Estimated by a model fitted to DFT

When Se at the O position next to Si at the O position in monoclinic hafnium(IV) oxide (P21/c) is calculated with surrogate hybrid DFT (HSE06), the pair binding energy (energy cost of separating the pair) for (Se_O–Si_O)^{••} from Se_O^{×} + Si_O^{••} is 1.87 eV.

When Cu at the Hf position next to an O vacancy in hafnon (hafnium(IV) silicate) is calculated with ML-hybrid DFT (HSE06), the pair binding energy (energy cost of separating the pair) for neutral defects is 6.5 eV.